# Surrogate-model predictions for known or invented materials (not calculations)

Calculations on the InAl2P3(101) surface in Cc (from the bulk band edges) with ML-HSE06 yield an electron affinity of 3.63 eV. With ML-r2SCAN, we obtain for the Th2COTe(310) surface in I-4m2 (from the bulk band edges) an electron affinity of 2.72 eV. With ML-r2SCAN, we obtain for the (001) face of Ba2TiO4 (barium orthotitanate) in I4/mmm (from the bulk band edges) an electron affinity of 0.86 eV. Calculations on the (01-2) surface of CuAlCOBr4 in P-1 (from the bulk band edges) with ML-r2SCAN+rVV10 yield an electron affinity of 3.28 eV. With ML-r2SCAN+rVV10, we obtain for the (100) surface of Mg3CdSe4 in P-43m (from the bulk band edges) an electron affinity of 3.98 eV. With ML-HSE06, we obtain for the (001) surface of Sr3Au2Sc2O5S2 in I4/mmm (from the bulk band edges) an electron affinity of 3.54 eV. With ML-r2SCAN, we obtain for the C19H16F4O(-121) surface in P-1 (from the bulk band edges) an electron affinity of 2.77 eV. Calculations on the LaBi2Te4I(10-10) surface in P6_3mc (from the bulk band edges) with ML-r2SCAN yield an electron affinity of 4.27 eV. Calculations on the Ba6PdSe5(31-2) surface in C2/m (from the bulk band edges) with ML-HSE06 yield an electron affinity of 1.84 eV. With ML-r2SCAN, we obtain for the CdZrN2(101) surface in I-42d (from the bulk band edges) an electron affinity of 2.79 eV. Calculations on the MgWSe4(001) surface in P2/c (from the bulk band edges) with ML-r2SCAN yield an electron affinity of 5.26 eV. With ML-HSE06, we obtain for the LiMn4Os2H13(10-10) surface in P6_3/mmc (from the bulk band edges) an electron affinity of 2.40 eV. Calculations on the Y2NiSnO6(10-1) surface in P2_1/c (from the bulk band edges) with ML-r2SCAN+U yield an electron affinity of 2.43 eV. Calculations on the GaO4(101) surface in Pnma (from the bulk band edges) with ML-HSE06 yield an electron affinity of 5.21 eV. Calculations on the (001) surface of Cs2UNp2S6 in C2/m (from the bulk band edges) with ML-HSE06 yield an electron affinity of 0.91 eV. Calculations on the KNaNdSbO5(100) surface in P4/nmm (from the bulk band edges) with ML-HSE06 (remark: 4f levels left out) yield an electron affinity of 0.58 eV. With ML-r2SCAN, we obtain for the ordered GeS0.5Se0.5(0001) surface in R-3m (from the bulk band edges) an electron affinity of 3.95 eV. Calculations on the LiAuHgSiSe4(001) surface in I-4 (from the bulk band edges) with ML-HSE06 yield an electron affinity of 4.50 eV. With ML-HSE06, we obtain for the Cu2ZnGeSe2S2(100) surface in Fmm2 (from the bulk band edges) an electron affinity of 4.66 eV. Calculations on the HgBeTeS(10-10) surface in P3m1 (from the bulk band edges) with ML-r2SCAN yield an electron affinity of 4.37 eV. With ML-HSE06, we obtain for the ordered GeSe1.5S0.5(111) surface in C2 (from the bulk band edges) an electron affinity of 4.24 eV. Calculations on the ordered CdSiAs0.5P1.5(001) surface in C2 (from the bulk band edges) with ML-r2SCAN yield an electron affinity of 3.57 eV. With ML-r2SCAN+rVV10, we obtain for the LaAgTe2(100) surface in P-42_1m (from the bulk band edges) an electron affinity of 4.38 eV. With ML-r2SCAN, we obtain for the K2Ge2O3(100) surface in I2_13 (from the bulk band edges) an electron affinity of 1.26 eV. With ML-HSE06, we obtain for the (10-10) surface of NaGaSiO4 in P63 (from the bulk band edges) an electron affinity of 2.61 eV. With ML-r2SCAN, we obtain for the Ag2AlBSe4(101) surface in I-4 (from the bulk band edges) an electron affinity of 3.85 eV. With ML-HSE06, we obtain for the Li5Mg2AlP4(001) surface in I-42m (from the bulk band edges) an electron affinity of 2.00 eV. Calculations on the CaMn2F6(11-20) surface in P-31m (from the bulk band edges) with ML-r2SCAN yield an electron affinity of 2.35 eV. Calculations on the CuSi2P3(130) surface in Cmc2_1 (from the bulk band edges) with ML-HSE06 yield an electron affinity of 4.05 eV. With ML-r2SCAN, we obtain for the (10-10) surface of Mg3AlN3 in P63/mmc (from the bulk band edges) an electron affinity of 1.99 eV. Calculations on the (110) surface of NaO3 in Imm2 (from the bulk band edges) with ML-r2SCAN yield an electron affinity of 3.90 eV. Calculations on the CuMg2(PO4)2(21-1) surface in P-1 (from the bulk band edges) with ML-r2SCAN yield an electron affinity of 4.98 eV.